Within ML-r²SCAN, La4Au2Ga5 [P2/m, #10] is found to have an unscreened intraband plasma energy of 3.46 eV.

Fe6CoRh [P2/c] was studied in ML-r²SCAN, where its worst-axis resistivity scaling figure of merit ρ0 × λ equals 14.7 ×10⁻¹⁶ Ω m².

SrMnCo(AsO4)2 [P-1, #2] was studied in ML-r²SCAN+U, where its ΘD from the first moment of the phonon DOS equals 704 K.

Li11FeMo7O28 [Cm, #8] was studied in ML-r²SCAN+U, where its min(E_non-FM) − EFM equals -1 meV per magnetic atom.

NaCa4Al2AsN4 [P-1] was studied in ML-r²SCAN, where its n_max − n_min equals 0.069.

Within ML-HSE06+SOC, the junction between GaAs0.125P0.875 and GaP0.8125Sb0.1875 grown on GaAs(001) is found to have an estimated energy gap of GaAs0.125P0.875 of 1.58 eV.

Within ML-r²SCAN, Ho6AlAs2Se3 [C2/m, #12] is found to have an ε2^inter(3 eV) of 6.95.

NdTlZnO4 [P212121, #19] was studied in ML-r²SCAN+rVV10, where its ρ equals 8.07 g/cm³.